{"compound": "CoRb6Se4(10-10)", "space_group": "P63mc", "system": "from the bulk band edges", "method": "ML-hybrid DFT (HSE06)", "valence band maximum below the vacuum level [eV]": 2.86}
{"compound": "amorphous 74.4SiO2–22Al2O3–3.7TiO2 (mol%)", "method": "ML-DFT (r2SCAN)", "remark": "a learned potential made the glass", "formation energy per atom [eV per atom]": -2.97}
{"compound": "amorphous P10Se90", "method": "ML-r2SCAN+rVV10", "remark": "a learned potential made the glass", "material density [g cm⁻³]": 4.03}
{"compound": "Eu7ScO12", "space_group": "I212121", "system": "at 300 K", "method": "ML-DFT (r2SCAN)", "isotope-pure lattice thermal conductivity (LTC) [W/m·K]": 7.1}
{"compound": "MgAs2Se4", "space_group": "R-3m", "system": "(0001) surface", "method": "ML-r2SCAN+rVV10", "surface energy γ [J m-2]": 0.15}
{"compound": "cubic Ta3Al2C(110) on a hexagonal ZnS(0001)A [4H polytype] substrate", "method": "ML-r2SCAN+rVV10", "remark": "this method failed a lab check", "W_sep [J m-2]": 2.14}
{"compound": "amorphous 79.5SiO2–15.7La2O3–4.8Y2O3 (mol%)", "method": "ML-hybrid DFT (HSE06)", "remark": "a learned potential made the glass", "estimated band gap including tail states [eV]": 5.83}
{"compound": "SnWS4", "space_group": "Cmm2", "system": "point defect H_i", "method": "ML-r2SCAN+rVV10 with HSE06 band edges", "remark": "further charges may be stable", "(0/-) acceptor level above the valence band [eV]": 1.07}
{"compound": "cubic Nb(111)/cubic InP(100) interface", "method": "ML-r2SCAN+rVV10 with HSE06 band edges", "remark": "this method failed a lab check", "Ec − EF at the interface [eV]": 0.43}
{"compound": "HgCd2", "space_group": "I4/mmm", "method": "ML-DFT (r2SCAN)", "estimated band gap [eV]": 0.00}
{"compound": "amorphous 47.2Ta2O5–41.5Y2O3–11.3HfO2 (mol%)", "method": "ML-r2SCAN+rVV10", "remark": "a learned potential made the glass", "tensile modulus [GPa]": 108}
{"compound": "Mg4La3Li8Sr3", "space_group": "F222", "method": "ML-DFT (r2SCAN)", "room-temperature resistivity [μΩ cm]": 89}
{"compound": "Sb2(PO4)2(P2O7)", "space_group": "P-3", "system": "P and O on each other's sites, charge: 0", "method": "ML-DFT (r2SCAN)", "formation energy of a close antisite pair [eV]": 9.96}
{"compound": "Fm-3m Th(111) on I4/mmm Ba2SnO4(001)", "method": "ML-r2SCAN+rVV10 with HSE06 band edges", "remark": "this method failed a lab check", "Ec − EF at the interface [eV]": 0.21}
{"compound": "LiReSe2", "space_group": "P21/m", "system": "(10-1) surface", "method": "ML-RPBE", "RPBE ΔE_ads(*N) [eV]": 1.44}
{"compound": "interface between a-In2Si2O7 and GaP", "method": "ML-r2SCAN with hybrid band edges", "remark": "a learned potential made the glass; this method failed a lab check", "conduction band offset (In2Si2O7 relative to GaP) [eV]": -0.18}
{"compound": "Ir5Zr3(100)", "space_group": "Cmmm", "method": "ML-DFT (r2SCAN)", "workfunction [eV]": 4.24}
{"compound": "amorphous Ag53S31Nb16", "method": "ML-r2SCAN with HSE06's shift", "remark": "a learned potential made the glass; this method failed a lab check", "estimated optical band gap (Tauc) [eV]": 1.72}
{"compound": "amorphous 75.8HfO2–9.9Ta2O5–14.3MgO (mol%)", "method": "ML-r2SCAN with HSE06's shift", "remark": "a learned potential made the glass; this method failed a lab check", "estimated optical band gap (Tauc) [eV]": 5.08}
{"compound": "Pd(111) contact to MoS2 monolayer", "method": "ML-r2SCAN+rVV10", "unrelaxed work of separation W_sep [J m-2]": 1.46}
{"compound": "amorphous 59.5TiO2–26.6Bi2O3–13.9BaO (mol%)", "method": "ML-r2SCAN+rVV10", "remark": "a learned potential made the glass", "material density [g cm⁻³]": 6.38}
{"compound": "orthorhombic GeS(100) on an orthorhombic FeSe2(001) substrate, fit 3", "method": "ML-r2SCAN+rVV10", "remark": "this method failed a lab check", "W_sep [J m-2]": 0.53}
{"compound": "GaPSe2S2(011)", "space_group": "P222", "system": "from the bulk band edges", "method": "ML-hybrid DFT (HSE06)", "valence band maximum below the vacuum level [eV]": 6.42}
{"compound": "AlCuSeS", "space_group": "I212121", "system": "temperature: 300", "method": "ML-DFT (r2SCAN)", "average lattice thermal conductivity κL at 300 K without isotope scattering (Boltzmann transport equation, r2SCAN) [W/m·K]": 5.0}